Machine-learning estimates, not calculations

At the ML-r2SCAN level, vanadium diffusing interstitially in calcium fluoride (CaF₂) [#225] (fluorite-type, singly positive) shows a migration barrier of 1.62 eV.
At the ML-r2SCAN level, As substituting Mg and migrating via a Mg vacancy [+1] in rock-salt MgO shows a hopping barrier for long-range diffusion of 2.84 eV.
At the surrogate r2SCAN level, W_int carrying total charge 0 in GeO2 [P3121] (α-quartz) shows a kinetic barrier to long-range diffusion of 1.8 eV.
At the ML-HSE06 level, Si migration by the interstitial mechanism in ZrO2 [P21/c] (monoclinic, charge 0) shows a migration enthalpy of 2.06 eV.